Within ML-r²SCAN, amorphous 80.2HfO2–13.8B2O3–6Ta2O5 (mol%) (remark: a learned potential made the glass) is found to have a static k value of 15.5. Within ML-r²SCAN+rVV10, dilute-limit Sr incorporation in rhombohedral antimony (Sb) [#166] is found to have a solution enthalpy referenced to the pure solute element of -1.16 eV.